1. TlRh2O4 (space group No. 59): ML-optB86b-vdW estimated energy band gap 0.00 eV
2. TaCr2 in contact with GaN(0001): ML-r²SCAN with HSE06 band edges (remark: this method failed a lab check) n-type Schottky barrier 0.57 eV
3. 6H-perovskite Ba3CaSb2O9, temperature: 300: ML-r²SCAN+rVV10 average lattice thermal conductivity κL at room temperature without isotope scattering (Boltzmann transport equation, r2SCAN) 1.18 W/mK
4. LuVO4 (space group No. 141), Vac_O^0, in the oxygen-rich limit: ML-r²SCAN+U energy of formation 5.72 eV